A fitted model's guesses for materials that may not exist:

ML-r²SCAN+rVV10 gives CuBaBSe3 (P-1) (remark: without LO-TO splitting) an ω_max(Γ) of 756 1/cm. ML-r²SCANh predicts that ZrSr2O4 (P4_322) (remark: without LO-TO splitting) has an ω_max(Γ) of 698 1/cm. ML-r²SCAN+U+rVV10 predicts that MoCrO2 (R3) (remark: without LO-TO splitting) has an ω_max(Γ) of 592 1/cm. ML-r²SCAN+rVV10 predicts that CeOTe (P4/nmm) (remark: without LO-TO splitting) has an ω_max(Γ) of 425 1/cm. ML-r2SCAN predicts that Si5P6H14 (P-1) (remark: without LO-TO splitting) has an ω_max(Γ) of 2372 1/cm. ML-r2SCAN predicts that GaCd2NaTe4 (Pmn2_1) (remark: without LO-TO splitting) has an ω_max(Γ) of 215 1/cm. ML-r2SCAN gives PdNaF4 (P2_1/c) (remark: without LO-TO splitting) an ω_max(Γ) of 564 1/cm. ML-r²SCAN+rVV10 predicts that SnBaS2 (C2/c) (remark: without LO-TO splitting) has an ω_max(Γ) of 285 1/cm. ML-r2SCAN gives IrCrZnO6 (P4_2nm) (remark: without LO-TO splitting) an ω_max(Γ) of 747 1/cm. ML-r2SCAN gives Sb3AsP6O24 (R3) (remark: without LO-TO splitting) an ω_max(Γ) of 1266 1/cm. ML-r2SCAN predicts that PmS2 (P21/c) (remark: without LO-TO splitting) has an ω_max(Γ) of 396 1/cm. ML-r2SCAN predicts that Mo2InNaO8 (P312) (remark: without LO-TO splitting) has an ω_max(Γ) of 975 1/cm.